ScAlSb2 [P-4m2], (111) slab; ML-DFT-r2SCAN; E_surf: 0.6 J/m²
Ca2InBiN [P4/mmm], (211) slab; ML-DFT-r2SCAN; E_surf: 0.6 J/m²
Ba3RuN3 [Cmcm], (023) slab; ML-DFT-r2SCAN; E_surf: 0.6 J/m²
Sr2La2Pd5S8 [I4122], (211) slab; ML-r2SCAN+rVV10; E_surf: 0.9 J/m²
NbAuGe [P63mc], (10-13) surface; ML-DFT-PBEsol; E_surf: 1.4 J/m²
AgMgGaSe3 [C2221], (310) slab; ML-r2SCAN+rVV10; E_surf: 0.6 J/m²
Ca4Sn3BiPd5Au4 [C2/m], (131) slab; ML-DFT-r2SCAN; E_surf: 0.8 J/m²
Ba2RuRhSi2 [P-4m2], (112) surface; ML-r2SCAN+rVV10; E_surf: 0.9 J/m²
HfPaNb4C6 [Pnma], (121) surface; ML-DFT-r2SCAN; E_surf: 2.0 J/m²
Ca6IrS8 [Fm-3m], (210) slab; ML-DFT-r2SCAN; E_surf: 0.7 J/m²
CdAgTe3O8 [P-1], (-111) slab; ML-r2SCAN+rVV10; E_surf: 0.5 J/m²
AlCu6Ag2Ge8As3 [P4/mbm], (210) surface; ML-DFT-r2SCAN; E_surf: 0.7 J/m²
Hf4Zr10In8Mo3N10 [P63/mmc], (10-10) surface; ML-DFT-r2SCAN; E_surf: 1.6 J/m²
Bi2ICl5 [Amm2], (104) slab; ML-DFT-r2SCAN; E_surf: 0.1 J/m²
ScAlTiO5 [Pbca], (100) surface; ML-DFT-r2SCAN; E_surf: 1.2 J/m²
Nb2WMo [Fm-3m], (110) slab; ML-DFT-r2SCAN; E_surf: 2.8 J/m²